Surrogate-model predictions

According to ML-r2SCAN+rVV10, Pm-3m PrMg(111) on P-3m1 MgCl2(0001) (remark: this method failed a lab check: work of separation) has a work of interfacial separation of 0.23 J m⁻².
According to ML-r2SCAN+rVV10, KSmS2(10-11) (R-3m) with a Cu(111) (Fm-3m) overlayer (remark: this method failed a lab check: work of separation) has a work of interfacial separation of 0.76 J m⁻².
According to ML-r2SCAN+rVV10, BN(111)B (F-43m) with a Ta2AlC(0001) (P63/mmc) overlayer (remark: this method failed a lab check: work of separation) has a work of interfacial separation of 3.43 J m⁻².
At the ML-r2SCAN+rVV10 level, Ni2Si(001) (Pnma) with a ThTe(111) (Pm-3m) overlayer shows a work of interfacial separation of 3.27 J m⁻².
At the ML-r2SCAN+rVV10 level, Fe(111) (Im-3m) with a SmRh(110) (Pm-3m) overlayer shows a work of interfacial separation of 3.43 J m⁻².
At the ML-r2SCAN+rVV10 level, Fd-3m PrPt2(111) on Fm-3m PbTe(100) (remark: this method failed a lab check: work of separation) shows a work of interfacial separation of 1.76 J m⁻².
At the ML-r2SCAN+rVV10 level, HoTe(100) (Fm-3m) with a LaMg2(100) (Fd-3m) overlayer shows a work of interfacial separation of 1.36 J m⁻².
According to ML-r2SCAN+rVV10, the MgSiN2(100) (β-NaFeO2 structure)/NiAl(110) interface (remark: this method failed its lab check) has a work of separation (WoS) of 1.81 J m⁻².
According to ML-r2SCAN+rVV10, Lu(10-10) (P63/mmc) with a Cu(111) (Fm-3m) overlayer has a work of interfacial separation of 3.33 J m⁻².
According to ML-r2SCAN+rVV10, NaHoS2(10-14) (R-3m) with a Cs(100) (Im-3m) overlayer (remark: this method failed a lab check: work of separation) has a work of interfacial separation of 0.58 J m⁻².
At the ML-r2SCAN+rVV10 level, BaS3(001) (P-421m) with a NbC(100) (Fm-3m) overlayer (remark: this method failed a lab check: work of separation) shows a work of interfacial separation of 0.73 J m⁻².
According to ML-r2SCAN+rVV10, InF3(0001) (R-3c) with a Na3P(0001) (P63/mmc) overlayer has a work of interfacial separation of 2 J m⁻².
According to ML-r2SCAN+rVV10, TlI(010) (Cmcm) with a Sr3SiO(100) (Pnma) overlayer has a work of interfacial separation of 0.67 J m⁻².
At the ML-r2SCAN+rVV10 level, GaP(111)A (F-43m) with a SbI3(0001) (R-3) overlayer shows a work of interfacial separation of 0.78 J m⁻².
At the ML-r2SCAN+rVV10 level, LaS(100) (Fm-3m) with a NbAs(001) (I41md) overlayer shows a work of interfacial separation of 2.16 J m⁻².
According to ML-r2SCAN+rVV10, Co2AlSi2(0001) (P-3m1) with a ZrH2(112) (I4/mmm) overlayer has a work of interfacial separation of 2.66 J m⁻².
At the ML-r2SCAN+rVV10 level, Mo3Te4(10-11) (R-3) with an YAg(110) (Pm-3m) overlayer shows a work of interfacial separation of 1.84 J m⁻².
According to ML-r2SCAN+rVV10, P-3m1 Ta2C(01-11) on Pnma LaGaO3(110) (remark: this method failed a lab check: work of separation) has a work of interfacial separation of 2 J m⁻².
According to ML-r2SCAN+rVV10, Pm-3m ZrRu(100) on Pnma ScAlO3(100) (remark: this method failed a lab check: work of separation) has a work of interfacial separation of 2.37 J m⁻².
At the ML-r2SCAN+rVV10 level, SrSn(001) (Cmcm) with a TiB2(0001) (P6/mmm) overlayer shows a work of interfacial separation of 2.17 J m⁻².
At the ML-r2SCAN+rVV10 level, Li2O(111) (Fm-3m) with an InP(111)A (F-43m) overlayer shows a work of interfacial separation of 0.4 J m⁻².
At the ML-r2SCAN+rVV10 level, SrTiO3(110) (Pm-3m) with a SrSn(111) (Cmcm) overlayer (remark: this method failed a lab check: work of separation) shows a work of interfacial separation of 1.32 J m⁻².
At the ML-r2SCAN+rVV10 level, Imm2 Cu2GeTe3(010) on Ccce AuSn4(001) shows a work of interfacial separation of 0.6 J m⁻².
According to ML-r2SCAN+rVV10, AlAs(110) (F-43m) with a Gd3BiO3(100) (C2/m) overlayer has a work of interfacial separation of 1.44 J m⁻².
At the ML-r2SCAN+rVV10 level, BaF2(110) (Fm-3m) with a ZnCl2(100) (Pna21) overlayer shows a work of interfacial separation of 0.67 J m⁻².
At the ML-r2SCAN+rVV10 level, V(110) on SrMoO4(001) (scheelite structure) (remark: this method failed a lab check: a work of adhesion's change between two substrates) shows a work of separation (WoS) of 2.7 J m⁻².
According to ML-r2SCAN+rVV10, LuN(100) (Fm-3m) with a BaGeF6(01-12) (R-3m) overlayer has a work of interfacial separation of 0.92 J m⁻².
According to ML-r2SCAN+rVV10, ZnSe2(100) (Pa-3) with a TiB(001) (Pnma) overlayer (remark: this method failed a lab check: work of separation) has a work of interfacial separation of 3.06 J m⁻².
At the ML-r2SCAN+rVV10 level, MnO(100) (Fm-3m) with a LiO(10-12) (P63/mmc) overlayer shows a work of interfacial separation of 1.79 J m⁻².
According to ML-r2SCAN+rVV10, CaSnO3(0001) (R-3) with a WSe2(0001) (P63/mmc) overlayer has a work of interfacial separation of 0.45 J m⁻².
According to ML-r2SCAN+rVV10, P-3m1 CaCd2P2(0001) on P-3m1 CaMg2Bi2(0001) has a work of interfacial separation of 1.01 J m⁻².
At the ML-r2SCAN+rVV10 level, SrSn2As2(0001) (R-3m) with a HfRu(100) (Pm-3m) overlayer shows a work of interfacial separation of 2.37 J m⁻².